According to ML-r2SCAN+rVV10, Ba₂SnSbN in P4/mmm has a largest principal plasma frequency of 3.8 eV.
At the ML-r2SCAN meta-GGA level, Ce₂Ni₁₁SbP in P1̄ shows a largest principal plasma frequency of 2.0 eV.
At the ML-r2SCAN+rVV10 level, Bi₃Sb₂PtAu₆ in Pmm2 shows a largest principal plasma frequency of 5.9 eV.
According to ML-r2SCAN meta-GGA, BaSc₄Mg₅ in P4/mmm has a largest principal plasma frequency of 3.2 eV.
At the ML-r2SCAN meta-GGA level, Sc₂Pd₃Al in R3̄m shows a largest principal plasma frequency of 5.8 eV.
According to ML-r2SCAN meta-GGA, MnPd₉Ag₂ in P4/mmm has a largest principal plasma frequency of 5.4 eV.
According to ML-r2SCAN meta-GGA, CaMg₄Ni₂ in Cmmm has a largest principal plasma frequency of 5.6 eV.
At the ML-r2SCAN meta-GGA level, Ca₆MgRu₅ in Immm shows a largest principal plasma frequency of 4.6 eV.